Machine-learning estimates, not calculations

Within ML-r2SCAN, vacancy-mediated I_O (V_O partner) in charge state +3 in monoclinic ZrO2 is found to have a migration barrier of 2.36 eV. Within surrogate HSE06, the +2 state of O atom at an interstitial site in SiC (4H) is found to have a migration enthalpy of 3.09 eV. Mn(i), q = 0 in Si2N2O (orthorhombic) was studied in estimated HSE06, where its kinetic barrier to long-range diffusion equals 0.41 eV. Migration of interstitial calcium in BN in F-43m (zinc-blende, charge +2) was studied in surrogate r2SCAN, where its migration enthalpy equals 2 eV. Ni migration by the interstitial mechanism in WSe2 in P63/mmc (bulk 2H, charge +2) was studied in estimated r2SCAN, where its diffusion barrier equals 1.14 eV. Within ML-estimated r2SCAN, interstitial silicon diffusion in CaF2 in Fm-3m (fluorite-type, charge 0) is found to have an energy barrier for diffusion (excluding formation) of 0.89 eV. Vacancy-mediated Ga diffusion in NiSi2 in Fm-3m (fluorite-type, on Si's site, paired with a vacancy of Si) was studied in ML-estimated r2SCAN, where its migration energy equals 1.77 eV. Migration of interstitial manganese in GeO2 in P3121 (α-quartz, charge +1) was studied in ML-r2SCAN, where its migration enthalpy equals 0.3 eV. Vanadium migration by the interstitial mechanism in BAs in F-43m (zinc-blende, charge +1) was studied in ML-predicted r2SCAN, where its migration barrier equals 2.36 eV. Vacancy-assisted Au on C sites (with V_C) with charge +1 in C in Fd-3m (diamond-cubic) was studied in ML-r2SCAN, where its kinetic barrier to long-range diffusion equals 8.37 eV. Within surrogate r2SCAN, interstitial tungsten diffusion in ZnTe in F-43m (zinc-blende, charge +1) is found to have a kinetic barrier to long-range diffusion of 1.1 eV. Within ML-predicted HSE06, diffusing Sn interstitials in the 0 charge state in TiO2 (rutile) is found to have a rate-limiting migration barrier of 1.19 eV. Within ML-predicted r2SCAN, Ga atom at an interstitial site in the +1 charge state in Y3Al5O12 in Ia-3d (garnet) is found to have an activation energy for migration of 0.71 eV. Interstitial Sb atoms carrying total charge 0 in zinc-blende AlAs was studied in ML-predicted r2SCAN, where its long-range migration barrier equals 0.93 eV. Within ML-r2SCAN, Ta(Ga) diffusing via V(Ga), q = -1 in Ga2O3 (β-phase) is found to have a migration barrier of 2.65 eV. Within estimated r2SCAN, vacancy-mediated Pd_Pt (V_Pt partner) in Pt (fcc) is found to have a kinetic barrier to long-range diffusion of 1.45 eV. The 0 state of the interstitial Be atom in bulk 2H-WS2 was studied in surrogate r2SCAN, where its migration enthalpy equals 0.91 eV. In-site Al with an adjacent In vacancy in charge state -3 in InP (zinc-blende) was studied in ML-HSE06, where its diffusion barrier equals 2.35 eV. Within ML-r2SCAN, Bi_int, q = +5 in LiTaO3 (rhombohedral) is found to have an activation energy for migration of 3.7 eV. Cl on Si moving with a neighbouring V_Si in TiSi2 (C54) was studied in ML-predicted r2SCAN, where its hopping barrier for long-range diffusion equals 1.16 eV. Within ML-r2SCAN, Pt(N) diffusing via V(N) in TaN (WC-type) is found to have a migration barrier of 4.46 eV. The -1 state of Cl in interstitial configuration in bixbyite Y2O3 was studied in ML-HSE06, where its kinetic barrier to long-range diffusion equals 1.54 eV. Within ML-r2SCAN, Ti migration by the vacancy mechanism in ZnO in P63mc (wurtzite, on Zn's site, paired with a vacancy of Zn, charge 0) is found to have an energy barrier for diffusion (excluding formation) of 1.5 eV. Within surrogate r2SCAN, K(Ir) diffusing via V(Ir) in fcc Ir is found to have a migration enthalpy of 2.69 eV.